{"formula": "pseudobrookite Ga2TiO5(110)", "case": "from the bulk band edges", "xc": "ML-r2SCAN+U", "ionization energy [eV]": 7.23}
{"formula": "Rb2HgSnTe4", "sg": "I-42m", "xc": "ML-r²SCAN", "hole effective mass [m_0]": 0.81}
{"formula": "Y9Sc2In3Ni8Ir9", "sg": "P4mm", "case": "(103) surface", "xc": "an ML model of the study of adsorption in HSE06 (starting from r2SCAN's structures)", "ΔE_H* (HSE06) [eV]": -1.15}
{"formula": "amorphous Zn54Zr35Sb11 oxide", "xc": "ML-r2SCAN with HSE06's shift", "remark": "a learned potential made the glass; this method failed a lab check", "predicted Tauc gap energy ET [eV]": 3.92}
{"formula": "Os(0001) on top of La2O3(0001) (A-type sesquioxide type)", "xc": "ML-r2SCAN+rVV10 with HSE06 band edges", "electron injection barrier [eV]": 2.53}
{"formula": "largely disordered LaRe/a-ZrO2 interface, with 4.5 interfacial O atoms per nm²", "xc": "ML-r²SCAN", "remark": "a learned potential made the glass; this method failed a lab check", "effective work function (EWF) [eV]": 3.37}
{"formula": "Rb2In3SeS7", "sg": "Immm", "xc": "ML-r2SCAN+rVV10", "hole effective mass [m_0]": 3.8}
{"formula": "monoclinic Nb2O5(001)/tetragonal YPO4(110) interface, coincidence cell 2", "xc": "ML-r2SCAN+rVV10", "remark": "this method failed a lab check", "work of separation [J/m2]": 0.91}
{"formula": "Y2O3", "sg": "Ia-3", "case": "Mg_Y center, in the growth environment that most promotes this defect", "xc": "ML-r2SCAN with HSE06 band edges", "remark": "further charges may be stable", "formation energy with the Fermi level at midgap [eV]": 0.78}
{"formula": "AlGaN2(000-1)–LaSi interface", "xc": "ML-r²SCAN", "interface energy [J/m2]": 0.54}
{"formula": "BaIn5RuPb4W", "sg": "Imm2", "xc": "ML-r²SCAN", "predicted VBM–CBM gap [eV]": 0.00}
{"formula": "crystalline Mo3TaC4/a-HfO2 interface", "xc": "ML-r²SCAN", "remark": "a learned potential made the glass", "work of adhesion Wad for rigid separation [J/m2]": 1.53}
{"formula": "AgBiCr2O8", "sg": "I-4", "xc": "ML-r²SCAN", "bulk modulus K [GPa]": 102}
{"formula": "polar orthorhombic ZrO2", "case": "vanadium dopant on a Zr site", "xc": "ML-HSE06", "remark": "further charges may be stable", "(+/0) donor level above the valence band [eV]": 1.83}
{"formula": "amorphous Ti0.38La0.32Zr0.3O1.84", "xc": "ML-r²SCAN", "remark": "a learned potential made the glass", "static relative permittivity": 25.0}
{"formula": "amorphous aluminum silicon yttrium oxynitride (Al0.39Si0.35Y0.26O1.177N0.332)", "xc": "ML-HSE06", "remark": "a learned potential made the glass", "predicted Eg (with band tails) [eV]": 4.49}
{"formula": "orthorhombic RbO(011)/cubic GaP(111)B, coincidence cell 2", "xc": "ML-r2SCAN+rVV10 with HSE06 band edges", "valence band step from the substrate to the film [eV]": -0.44}
{"formula": "CaPt4In12(321)", "sg": "Im-3", "xc": "ML-r²SCAN", "surface formation energy [J/m2]": 0.85}
{"formula": "α-Ga2O3(11-20)–NiAl interface", "xc": "ML-r2SCAN with HSE06 band edges", "remark": "this method failed a lab check", "electron injection barrier [eV]": 0.24}
{"formula": "CaCu6In6", "sg": "Immm", "case": "neutral V_Cu center, copper chemical potential at its upper limit", "xc": "ML-r²SCAN", "E_form [eV]": 0.41}
{"formula": "CoMoTe4", "sg": "P63/mmc", "case": "paired Co-on-Te and Te-on-Co antisites, charge: 0", "xc": "ML-r²SCAN", "close anti-site pair energy [eV]": 3.37}
{"formula": "amorphous Zn0.47Al0.35Sn0.18O1.35", "xc": "ML-r²SCAN", "remark": "a learned potential made the glass", "static relative permittivity": 11.8}
{"formula": "GeSe3", "sg": "R-3m", "case": "Se and Ge on each other's sites, charge: 0", "xc": "ML-r²SCAN", "close anti-site pair energy [eV]": 0.98}
{"formula": "monolayer HfSe2 on Pd(110)", "xc": "ML-r2SCAN+rVV10 with HSE06 band edges", "remark": "this method failed a lab check", "electron injection barrier [eV]": 0.40}
{"formula": "amorphous Ge27As15Si14Te44", "xc": "ML-HSE06", "remark": "a learned potential made the glass", "predicted energy gap excluding band tails [eV]": 1.41}
{"formula": "ZnBeS2", "sg": "Pbcm", "case": "(100) surface, from the bulk band edges", "xc": "ML-HSE06", "ionization energy [eV]": 6.87}
{"formula": "NiBBi", "sg": "Pc", "xc": "ML-r2SCAN+rVV10", "ΔHf [eV/atom]": -0.05}
{"formula": "Ir4V", "sg": "C2/m", "xc": "ML-r²SCAN", "G-modulus [GPa]": 200}
{"formula": "CaZr2N3", "sg": "P-3m1", "xc": "ML-r²SCAN", "ρ(300 K) [μΩ·cm]": 35.3}
{"formula": "RhVCo2(110)", "sg": "P4/mmm", "xc": "ML-r²SCAN", "surface formation energy [J/m2]": 2.71}
{"formula": "Al3IrPt6Rh2", "sg": "Fmmm", "xc": "ML-r²SCAN", "predicted VBM–CBM gap [eV]": 0.00}
{"formula": "Mn2AuGa", "sg": "P4/mmm", "xc": "ML-revTPSS", "ΔHf [eV/atom]": 0.02}